We used a machine-learned model to estimate what the named method would give for every value below; these are not calculations or measurements. Some random noise has been added.

When the nearest-neighbour configuration of an interstitial C atom and the Na interstitial in SiGe (remark: all defects neutral) is treated with ML-HSE06, the binding energy is 0.9 eV.
Turning to the nearest-neighbour pair of Mn at a site normally held by In and a vacancy left by a missing Ga atom in InGaZnO4, the ML-HSE06 pair binding energy (neutral charge states, negative if unbound) amounts to about 1.48 eV.
The ML-HSE06 data give the neutral-pair binding energy for Nb substituting for Si directly beside the B interstitial in silicon as 1.7 eV.
If ML-r2SCAN is used for a layer of CuAu(101) on a substrate of NaF(001) (rock salt structure) with 8.0 atoms of Cl per square nanometre sandwiched between them (remark: not checked against measurements), the resulting work of separation (relaxed, with the impurity staying on whichever surface gives the lower energy) is 0.2 J/m2.
As for Mn on the W sublattice with substitutional Al on the W site as its nearest neighbour in WSe2 (P63/mmc), the defect-pair binding energy (all species neutral, positive for attraction) with ML-HSE06 comes out at 1.04 eV.
Question: For Tl(0001) on polar orthorhombic hafnia-type HfO2(210) with F impurities at 9.6e14 cm⁻² between them (remark: this method failed a lab check: a work of adhesion's change between two substrates), what is the relaxed adhesion energy (work per area to split the interface, minimized over which surface keeps the impurity) in ML-r2SCAN+rVV10? Answer: 1.6 J/m2.
The defect-pair binding energy obtained with ML-HSE06 for a pair of adjacent defects in rhombohedral LaAlO3 comprising substitutional Ga on the La site and one Y atom in place of a host La atom (remark: all defects neutral) is 0.83 eV.
The ML-HSE06 result for the pair stabilization energy (energy saved by combining two neutral defects into a neutral complex) of Au occupying one Sn site and interstitial Hf in adjacent positions in the SnO2 (P42/mnm) lattice is 5.1 eV.
Note that the ML-HSE06 binding energy (cost of moving the two defects far apart, all species neutral) for an extra Zr atom on the monolayer immediately neighbouring a single Pd adatom in monolayer MoSe2 is 1.3 eV.
Turning to the F interstitial at the boundary between Si(111) and a film of ZrIr3 (remark: an idealized interface), the ML-r2SCAN segregation energy (energy change on moving the dopant from inside the semiconductor to its most stable interface site) amounts to -1.65 eV.
The ML-HSE06 result for the association energy (energy released on pairing, with all species neutral) of SiGe containing one O atom in an interstitial position and interstitial W as nearest neighbours is 0.3 eV.
The ML-HSE06 prediction for the interstitial detachment energy (cost of moving the added interstitial far from the cluster, all species neutral) of the complex formed when an extra Pt atom between lattice sites joins a dopant-vacancy complex of composition Sb2V in germanium is 3.1 eV.
What does ML-HSE06 give for the neutral-interstitial binding energy of an interstitial Co atom attached to the vacancy-centred Ge4V cluster in Si (Fd-3m)? 3.3 eV.
ML-r2SCAN predicts the segregation energy (dopant energy at the best interface site minus that inside the semiconductor) for the amorphous Al2Hf2O7/Si(001) interface with a single Au interstitial (remark: an idealized interface; a learned potential made the glass) to be -1.13 eV.
Property: sequential binding energy (energy with which the preformed neutral cluster holds one further neutral interstitial); system: silicon containing a single Pt interstitial attached to the vacancy-centred Ge4V cluster; ML-HSE06 value: about 3.6 eV.
The film-substrate work of separation (including relaxation, with the impurity remaining on the surface where it is more stable) obtained with ML-r2SCAN for Al-ended Ti2AlN(0001) (211 MAX structure) covered first with S at 2.9 atoms per nm² and then with In(101) (remark: not checked against measurements) is 0.45 J/m².
ML-r2SCAN relaxed separation work (lower of the values for leaving the impurity on the film or on the substrate) for Sn(100) deposited over 1.0e15 atoms/cm² of H on YF3(001) (β-YF3 structure) (remark: not checked against measurements): 0.1 J/m².
The ML-r2SCAN functional places the interface segregation energy for amorphous Y0.8Sr0.2O1.4 on Si(001) with In on a host lattice site at the interface (remark: an idealized interface; a learned potential made the glass) at -0.3 eV.
